Estimates, from a fitted model

# ML-estimated band gap energy [electronvolts]; ML-estimated average volume per atom [Å³/atom]; ML-estimated thermal conductivity [W/m·K]; ML-estimated highest phonon frequency [cm⁻¹]
Ba2Co2O5 0.98 14.8 2.1 657
P21/c Sr0.92Ba0.08CrO4 2.48 14.4 2.7 956
YTeRhS6 (P-31c, trigonal) 1.32 21 2.7 400
PbTe0.09Mg0.36Se0.35S0.2 0.67 27 0.54 251
SnAs2Ir2Se8 0.92 23 1.4 279
NaMgCl3 7.39 22 1.7 329
Cd0.02Sc0.98SiTe3 0.85 30 1.7 501
CsI0.26Cl0.74 6.98 39 0.76 110